Approximate values from a learned model for possibly hypothetical materials (not calculations).

- Hf₂N₄Ti [I222]: ML-r2SCAN m_e* 0.52 m₀
- MoSi₂ (110)/1L TiS₃ junction: ML-r2SCAN+rVV10 with HSE06 band edges (remark: this method failed a lab check) barrier height Φ_Bn 0.16 eV
- MgNiO₆PbSi [P1], Mg-site vacancy (V(Mg)): ML-r2SCAN with HSE06 band edges (remark: further charges may be stable) charge-state transition level (0/−1) referenced to the VBM 1.17 eV
- Ag₃Sc₃Te₈Ti [R3̄m]: ML-HSE06 predicted bandgap energy 0.42 eV
- HgMgSe₄Zn₂ [I4̄2m], (102) surface plane: ML-r2SCAN surface energy γ 0.39 J m-2
- Pb (110)/1L α-In₂Se₃ (octahedral In down) junction: ML-r2SCAN+rVV10 with HSE06 band edges (remark: this method failed a lab check) barrier height Φ_Bn -0.51 eV
- B₂C₂LiNa [P6₃/mmc]: ML-r2SCAN bulk modulus B 147 GPa
- a-SiO₂/(Ta,Nd)O_x/a-HfO₂ (Ta:Nd = 75:25 in the interlayer): ML-r2SCAN (remark: a learned potential made the glass; this method failed a lab check; the HfO2 is largely crystalline) V_th shift -0.223 V
- PdSbY [P4/nmm], (101) surface plane: ML-r2SCAN surface energy γ 1.11 J m-2
- AgBiGe₂O₇Zn [C2]: ML-r2SCAN predicted bandgap energy 2.56 eV
- CaBr2·6H2O [P321], N on O's site: ML-r2SCAN+rVV10 with HSE06 band edges (remark: further charges may be stable) charge-state transition level (0/−1) referenced to the VBM 1.71 eV
- CuInMo₂O₁₆SiZr₃ [P1̄]: ML-r2SCAN electronic part of the relative permittivity (ε_el) 5.30